Machine-learning estimates, not calculations

Crystal & Method & Remark & Result \\
\hline
Fm-3m Cu(100) on I4/mmm ZrAl3(001) & ML-predicted r2SCAN+rVV10 & - & work of interfacial separation 3.3 J/m^2 \\
cubic NbN(100) on a KLaS$_2$(0001) substrate & ML-predicted r2SCAN+rVV10 & this method failed a lab check: work of separation & work of interfacial separation 0.3 J/m^2 \\
Rh(100) on a PrCd(111) substrate & ML-predicted r2SCAN+rVV10 & - & work of interfacial separation 4.1 J/m^2 \\
Fm-3m Au(110) on Pm-3m RbMnF3(100) & ML-predicted r2SCAN+rVV10 & this method failed a lab check: work of separation & work of interfacial separation 0.7 J/m^2 \\
GaF$_3$(01$\bar{1}$2) on a t-HfO$_2$(001) substrate & ML-predicted r2SCAN+rVV10 & - & work of interfacial separation 2 J/m^2 \\
PbWO$_4$(101) (scheelite type)–Sr(111) interface & ML-predicted r2SCAN+rVV10 & this method failed a lab check: a work of adhesion's change between two substrates & work of separation (WoS) 1 J/m^2 \\
P3121 GeO2(10-10) on F-43m AlAs(110) & ML-predicted r2SCAN+rVV10 & - & work of interfacial separation 2.3 J/m^2 \\
Hf$_5$Si$_3$(0001) on a WN(10$\bar{1}$2) substrate & ML-predicted r2SCAN+rVV10 & - & work of interfacial separation 4.3 J/m^2 \\
CuS(0001) on a LiZn(111) substrate & ML-predicted r2SCAN+rVV10 & - & work of interfacial separation 1.6 J/m^2 \\
SrMg$_2$Bi$_2$(10$\bar{1}$1) on a TeO$_2$(101) substrate & ML-predicted r2SCAN+rVV10 & - & work of interfacial separation 0.9 J/m^2 \\
cubic LaPt2(110)/orthorhombic LaCrO3(100) & ML-predicted r2SCAN+rVV10 & this method failed a lab check: work of separation & work of interfacial separation 2.5 J/m^2 \\
MoO$_3$(100) (molybdite type)–Li(110) interface & ML-predicted r2SCAN+rVV10 & this method failed a lab check: a work of adhesion's change between two substrates & work of separation (WoS) 4.1 J/m^2 \\
TiCoSb(110) on a tetragonal GeO$_2$(110) substrate & ML-predicted r2SCAN+rVV10 & - & work of interfacial separation 1.4 J/m^2 \\
Hf$_5$Si$_3$(0001) on a WN(0001) substrate & ML-predicted r2SCAN+rVV10 & - & work of interfacial separation 5.7 J/m^2 \\
P63/mcm Ti5Si3(0001) on Fd-3m HfMo2(100) & ML-predicted r2SCAN+rVV10 & - & work of interfacial separation 4.3 J/m^2 \\
Ti$_2$O$_3$(0001) on a Ni(110) substrate & ML-predicted r2SCAN+rVV10 & - & work of interfacial separation 2.5 J/m^2 \\